Approximate values: calculated results with some random noise added.

Using approximate HSE06, we find that the binding energy (positive if they attract) (between neutral defects) for a nearest-neighbor Cu_Ga–B_Ga pair in zinc-blende GaAs is -0.2 eV.
In this work, the binding energy (positive if they attract) (between neutral defects) for a nearest-neighbor Hf_Ga–Be_Ga pair in monoclinic Ga₂O₃ at the approximate HSE06 level is about 3.9 eV.
For the binding energy (positive if they attract) (between neutral defects) of a nearest-neighbor W_Hf–Si_Hf pair in baddeleyite-type HfO₂, approximate HSE06 yields about -0.5 eV.
Checked the approximate HSE06 binding energy (positive if they attract) (between neutral defects) for a nearest-neighbor Ta_Sn–N_O pair in tetragonal rutile SnO₂ and got 1.32 eV.
The approximate HSE06 value of the binding energy (positive if they attract) (between neutral defects) for a vacancy of O next to a vacancy of O in tetragonal SrTiO3 (I4/mcm) (remark: sensitive to the host's soft mode; the perfect host can distort, which the reference lacks; v_O–v_O(+4) may not be converged) is about -0.13 eV.
With the approximate HSE06 functional, the binding energy (positive if they attract) (between neutral defects) for a nearest-neighbor V_Se–N_Se pair in zinc-blende ZnSe works out to 1.95 eV.
We consider a nearest-neighbor Sc_Zr–Ca_Zr pair in baddeleyite (ZrO₂) (remark: the host may rearrange around Ca_Zr–Sc_Zr(0); the host may rearrange around Ca_Zr(0)), for which the approximate HSE06 binding energy (positive if they attract) (between neutral defects) is about 0.6 eV.
Approximate HSE06 predicts the binding energy (positive if they attract) (between neutral defects) for a nearest-neighbor Ta_Sn–N_O pair in rutile SnO₂ to be about 1.0 eV.
For a system consisting of a nearest-neighbor V_Cu–V_Cu pair in cuprite (Cu₂O) (remark: the host may rearrange around v_Cu(0)), the approximate HSE06 binding energy (positive if they attract) (between neutral defects) is about 0.71 eV.
In the case of N on O's site next to a vacancy of O in HfO2 (Pca21) (remark: a level of N_O–v_O may be missing), the binding energy (positive if they attract) (between neutral defects) from approximate HSE06 is about 2.10 eV.
With approximate HSE06, the binding energy (positive if they attract) (between neutral defects) for Hf on Si's site next to Hf on Si's site in alpha-quartz SiO2 (P3221) is about -0.15 eV.
